Machine-learning estimates, not calculations

{"compound": "rhombohedral perovskite LaAlO3", "system": "niobium–carbon defect pair (NbAl–CO)", "method": "ML-estimated HSE", "association energy (energy cost of separating the pair) for C_O^{••••••} + Nb_Al^{••} -> (C_O–Nb_Al)^{••••••••} [eV]": -1.72}
{"compound": "α-quartz SiO2", "space_group": "P3221", "system": "Be on Si's site next to interstitial Cu", "method": "ML-estimated HSE", "remark": "shallow levels aren't counted", "charge-state transition level (0/+) referenced to the VBM [eV]": 2.24}
{"compound": "θ-Al2O3", "space_group": "No. 12", "system": "beryllium–tungsten defect pair (Be_i–W_Al)", "method": "ML-HSE", "association energy (energy cost of separating the pair) for neutral defects [eV]": 1.4}
{"compound": "hexagonal La2O3", "space_group": "P-3m1", "system": "K on La's site next to interstitial Li", "method": "estimated HSE", "association energy (energy cost of separating the pair) for EF = Ev + Eg/2 [eV]": 0.46}
{"compound": "diamond cubic Si", "space_group": "No. 227", "system": "antimony–nickel defect pair (SbSi–NiSi)", "method": "ML-HSE", "association energy (energy cost of separating the pair) for EF = Ev + Eg/2 [eV]": 0.38}
{"compound": "zinc-blende GaSb", "system": "diffusion of gallium-site boron via gallium vacancies, charge state -1", "method": "ML-r²SCAN", "migration barrier [eV]": 2}
{"compound": "tetragonal SrTiO3", "system": "lithium–bromine defect pair (LiTi–BrO)", "method": "surrogate HSE", "association energy (energy cost of separating the pair) for n-type limit, EF = Ec [eV]": 0.65}
{"compound": "orthorhombic Si2N2O", "system": "migration of the palladium interstitial, charge state +2", "method": "ML-estimated r²SCAN", "migration barrier [eV]": 0.55}
{"compound": "bixbyite In2O3", "space_group": "Ia-3", "system": "Cu on In's site next to Ta on In's site", "method": "ML-HSE", "association energy (energy cost of separating the pair) for Fermi level at the host's own trapped hole's level [eV]": -0.03}
{"compound": "diamond (C)", "system": "fluorine–nitrogen defect pair (F_i–N_C)", "method": "ML-HSE", "remark": "shallow levels aren't counted", "charge-state transition level (2−/−) referenced to the VBM [eV]": 5.21}
{"compound": "bixbyite Sc2O3", "system": "migration of the tin interstitial, charge state +4", "method": "ML-predicted HSE", "migration barrier [eV]": 2.19}
{"compound": "fluorite CaF2", "system": "lithium–aluminum defect pair (LiCa–AlCa)", "method": "ML-predicted HSE", "remark": "shallow levels aren't counted", "charge-state transition level (0/+) referenced to the VBM [eV]": 1.11}
{"compound": "h-BN", "space_group": "P63/mmc", "system": "Ba on B's site next to Ge on B's site", "method": "ML-estimated HSE", "association energy (energy cost of separating the pair) for p-type limit, EF = Ev [eV]": 0.09}
{"compound": "HfSiO4", "space_group": "I41/amd", "system": "Ga on O's site next to N on O's site", "method": "ML-predicted HSE", "association energy (energy cost of separating the pair) for Ga_O^{•} + N_O′ -> (Ga_O–N_O)^{×} [eV]": 2}
{"compound": "anatase TiO2", "space_group": "I41/amd", "system": "Al on Ti's site next to I on O's site", "method": "ML-estimated HSE", "remark": "shallow levels aren't counted", "charge-state transition level (4+/5+) referenced to the VBM [eV]": 0.53}
{"compound": "zinc-blende GaP", "space_group": "No. 216", "system": "potassium–silicon defect pair (K_i–Si_Ga)", "method": "estimated HSE", "association energy (energy cost of separating the pair) for Si_Ga^{•} + K_i^{•} -> (Si_Ga–K_i)^{••} [eV]": -0.36}